Surrogate-model predictions

monoclinic HfO2 (P21/c, No. 14), Li_i-Li_i
functional: surrogate HSE06
pairing energy for Li_i¹⁺ + Li_i¹⁺ -> (Li_i-Li_i)²⁺ (positive means attraction): -0.1 eV

corundum Al2O3, migration of the Mg interstitial, charge state 0
functional: surrogate r2SCAN
migration barrier: 1.96 eV

4H-CSi, vacancy-assisted diffusion of substitutional Cr on Si sites, charge state +3
functional: surrogate r2SCAN
migration barrier: 5.19 eV

zinc-blende BN, vacancy-assisted diffusion of substitutional Ba on B sites, charge state -4
functional: surrogate r2SCAN
migration barrier: 3.79 eV

AlN, Al_N-Fe_Al
functional: estimated HSE06
pairing energy for neutral pair from neutral constituents (positive means attraction): 2.29 eV

α-quartz O2Si, vacancy-assisted diffusion of substitutional P on O sites, charge state +3
functional: ML-r2SCAN
migration barrier: 3.45 eV

Si, migration of the Sc interstitial, charge state +3
functional: ML-estimated r2SCAN
migration barrier: 1.42 eV

monoclinic ZrO2 (P21/c), Ba on Zr's site next to Ti on Zr's site
functional: ML-HSE06
remark: shallow levels aren't counted
(3-/2-) CTL below the CBM: 0.83 eV

GaN, I_N-Li_Ga
functional: ML-HSE06
remark: shallow levels aren't counted
(1+/2+) CTL above the VBM: 0.34 eV